A fitted model's guesses.

Task: estimate the ML-r2SCAN result for AgCuSi2Se4 (I-4).
Answer: m*_DOS,h 1.92 m₀

Task: estimate the ML-r²SCAN+rVV10 result for C9H11N3Se2 (P-1, No. 2).
Answer: m*_DOS,h 6.1 m₀

Q: What does ML-r²SCAN+rVV10 give for C25H32N2O7 (P1, No. 1)?
A: The m*_DOS,h is 10.4 m₀.

Task: estimate the ML-r2SCAN result for Na1 Pt2 S3 (P-3m1, No. 164).
Answer: m*_DOS,h 6.0 m₀

Task: estimate the ML-r²SCAN+rVV10 result for As1 Ca1 N1 Sr2 (P4/mmm, No. 123).
Answer: m*_DOS,h 0.58 m₀

Task: estimate the ML-r2SCAN result for In1 K4 S8 Sc3 (R-3m, No. 166).
Answer: m*_DOS,h 2.40 m₀

Task: estimate the ML-r²SCAN+rVV10 result for Ga4Sb3P (I-42m).
Answer: m*_DOS,h 0.67 m₀

Task: estimate the ML-r2SCAN result for Ag1 S4 Sc1 Te1 (C2/c, No. 15).
Answer: m*_DOS,h 1.12 m₀

Q: What does ML-r²SCAN+rVV10 give for Ba1 Br3 Tl1 (Cmcm, No. 63)?
A: The m*_DOS,h is 2.36 m₀.

Task: estimate the ML-r²SCAN+rVV10 result for As4 F2 H16 Li6 O2 (P1, No. 1).
Answer: m*_DOS,h 4.6 m₀

Task: estimate the ML-r²SCAN+rVV10 result for As1 Bi1 Na4 P2 Se10 (C2/c, No. 15).
Answer: m*_DOS,h 4.1 m₀

Task: estimate the ML-r²SCAN+U result for Mn2 O5 Sr2 (Cc, No. 9).
Answer: m*_DOS,h 6.1 m₀

Task: estimate the ML-r²SCAN+rVV10 result for C5H8ClP3 (C2/m).
Answer: m*_DOS,h 5.5 m₀

Q: What does ML-r²SCAN+rVV10 give for Br4 K1 Na1 Tl2 (Fd-3m, No. 227)?
A: The m*_DOS,h is 2.79 m₀.

Q: What does ML-r²SCAN+rVV10 give for Ca1 H8 N8 O6 Zr2 (C2/c, No. 15)?
A: The m*_DOS,h is 4.4 m₀.

Task: estimate the ML-r²SCAN+U result for F6 Mn1 Nb1 (Pm-3m, No. 221).
Answer: m*_DOS,h 12.5 m₀

Q: What does ML-r²SCAN+rVV10 give for Ba2 O2 Sb2 Se3 (C2/m, No. 12)?
A: The m*_DOS,h is 0.76 m₀.

Task: estimate the ML-r2SCAN result for RbK2NpO4 (I-42m).
Answer: m*_DOS,h 9.8 m₀

Q: What does ML-r²SCAN+rVV10 give for RbAuNpSe3 (Cmcm)?
A: The m*_DOS,h is 2.21 m₀.

Task: estimate the ML-r²SCAN+rVV10 result for Br11 H2 Os1 Sc1 Tl1 (C2, No. 5).
Answer: m*_DOS,h 4.2 m₀

Task: estimate the ML-r²SCAN+U result for Co3 Cr1 F14 K1 (Pmma, No. 51).
Answer: m*_DOS,h 13.6 m₀

Q: What does ML-r²SCAN+rVV10 give for CsFe4HC13O13 (Cc)?
A: The m*_DOS,h is 19.9 m₀.

Task: estimate the ML-r2SCAN result for BaGeO2S (Cmcm).
Answer: m*_DOS,h 4.4 m₀

Task: estimate the ML-r²SCAN+rVV10 result for Rb3NaMgCl6 (R-3c).
Answer: m*_DOS,h 15.3 m₀